Bi2Au2Ba (#55); ML-DFT-r2SCAN; absorption cross section per particle volume (C_abs/V) for a small sphere immersed in water, 400 to 700 nm 15.8 μm²/μm³
Li6MnF8 (Fm-3m); ML-r²SCAN+U; separation of the two highest valence bands in the VBM spin channel 0.019 eV
Zr9Cu6HgPPt5 (#2); ML-DFT-r2SCAN; cohesive energy per atom 5.60 eV per atom
Zn4TbRh (#1); ML-DFT-r2SCAN; imaginary part of the interband dielectric function at 5 eV 7.72
CoGe7 (#166); ML-DFT-r2SCAN; bulk modulus (K) 82 GPa
K3BP2H6O9 (#33); ML-DFT-r2SCAN; specific heat capacity at constant volume cV (T = 298 K) 0.875 J/g·K
Tl6LaAc2Rb3S9 (#113); ML-DFT-r2SCAN; elastic stiffness constant C33 53 GPa
bismuth tantalate (BiTaO4) (#13); ML-DFT-HSE06; linear birefringence 0.107